* F-43m InP(100) on P4/nmm SnO(001): ML-r²SCAN+rVV10 with HSE06 band edges VBO (InP relative to SnO) -0.31 eV
* cubic Al3GaAg8Pt3W12 [No. 221]: ML-r²SCAN plasma energy ħω_p 3.18 eV
* film of Pm-3m Sr3BiN(110) on Pbca HfO2(001): ML-r²SCAN+rVV10 with HSE06 band edges VBO (Sr3BiN relative to HfO2) 5.33 eV
* C12H8ClNO5S [P-1], (-111) surface: ML-r²SCAN surface formation energy 0.07 J m-2
* tetragonal zirconium oxide(101) slab [No. 141]: an ML model of the study of adsorption in HSE06 (starting from r²SCAN's structures) ΔE_ads(NH3) at the HSE06 level -0.80 eV
* tetragonal CuPt5Si(112) slab [No. 123]: ML-r²SCAN surface formation energy 1.70 J m-2
* tetragonal tricalcium silicate [No. 87]: ML-r²SCAN estimated band gap 4.54 eV
* rhombohedral BaMg2V2O8 [No. 148]: ML-r²SCAN shear modulus μ 49.0 GPa